Properties predicted by machine learning for possibly hypothetical materials (not first-principles results).

## SiCNH glass (atomic ratio Si:C:N:H = 55:8:26:11, 2.392 g/cc)
ML-r2SCAN+rVV10 results
remark: a learned potential made the glass
elastic modulus (E): 142 GPa

## Cd2SeTe(110)/Ni3Si interface
ML-DFT (r2SCAN) results
interface energy: 1.38 J m-2

## CuCd2GaO4 [I-42m], neutral Cu vacancy, Cu-rich
ML-DFT (r2SCAN) results
energy of formation: 0.31 eV

## In0.375Al0.625P/In0.875Ga0.125P on GaAs(110)
ML-HSE06 + spin-orbit coupling results
remark: this method failed a lab check
barrier height for holes going from In0.375Al0.625P to In0.875Ga0.125P: -0.50 eV

## Si–As–Te–Se glass (19 at.% Si, 44 at.% As, 10 at.% Te and 27 at.% Se)
ML-r2SCAN+D3 results
remark: a learned potential made the glass
per-atom formation energy: -0.06 eV atom⁻¹

## hexagonal Ti10Cu8B9P4Pt2 [P-62m]
ML-DFT (r2SCAN) results
resistivity ρ at 300 K: 59 micro-ohm cm

## tetragonal Ge3O4 [P42/mbc], N substituting for O
ML-hybrid DFT (HSE06) results
remark: further charges may be stable
(0/-) acceptor level above the valence band: 0.68 eV

## tetragonal Mg2TeS [I-42d]
ML-r2SCAN+rVV10 results
orientation-averaged linear expansion coefficient α(300 K): 5.6 ×10⁻⁶ K⁻¹